{"compound": "strontium hydride chloride", "space_group": "P4/nmm", "method": "ML-r²SCAN shifted to the HSE06 gap", "α_dir(589 nm) [per μm]": 0.0}